Estimates from a network trained on simulations for known or invented materials:

Formula & Theory & Remark & Threshold voltage shift ΔV_th [V] \\
\hline
amorphous SiO2/HfO2 with an oxide layer of 75% Ga and 25% Hg & ML-r2SCAN & a learned potential made the glass; this method failed a lab check; the HfO2 is largely crystalline & -0.29 \\
amorphous SiO2/HfO2 with an oxide layer of 75% Sn and 25% Pb & ML-r2SCAN & a learned potential made the glass; this method failed a lab check; the HfO2 is largely crystalline & -0.28 \\